Surrogate-model predictions

With surrogate HSE06, we obtain for a vacancy on the Zr site beside N on the O site in monoclinic ZrO2 (remark: shallow levels aren't counted) a +1/0 level relative to the VBM of 2.49 eV.

With ML-predicted r2SCAN, we obtain for the Cr_Si–V_Si complex in CoSi2 (fluorite-type) an energy barrier for diffusion (excluding formation) of 1.81 eV.

With ML-HSE06, we obtain for the C_O-C_i pair in θ-Al2O3 (remark: shallow levels aren't counted) a (+2/+1) level measured from the valence band maximum of 2.37 eV.

With ML-predicted HSE06, we obtain for the Y-on-Zr substitution as a nearest neighbour of substitutional In on the Hf site in Hf0.5Zr0.5O2 in hafnia's polar orthorhombic form, with Hf and Zr in alternate (001) planes (remark: shallow levels aren't counted) a transition level above valence band (+1/0) of 0.51 eV.

Calculations on a complex of Al on the Si site and an As_N substitution in beta-Si3N4 [P63/m] with ML-HSE06 yield a binding energy for Al_Si(-1) + As_N(0) → Al_Si–As_N(-1) of -0.24 eV.

With surrogate HSE06, we obtain for interstitially diffusing Zr [+4] in wurtzite GaN an activation energy for migration of 1.8 eV.

With ML-estimated r2SCAN, we obtain for the Co interstitial with charge 0 in In2O3 [Ia-3] (bixbyite) a kinetic barrier to long-range diffusion of 0.63 eV.

With ML-estimated HSE06, we obtain for a H atom at an interstitial site beside Be in place of one Ga atom in crystalline InGaZnO4, with Ga and Zn ordered in rows a binding energy (positive if they attract) (Be_Ga(-1) + H_i(+1) → Be_Ga–H_i(0)) of 0.96 eV.